Ni(100)/InSe monolayer contact; ML-r2SCAN+rVV10 with HSE06 band edges (remark: this method failed a lab check); electron barrier 0.58 eV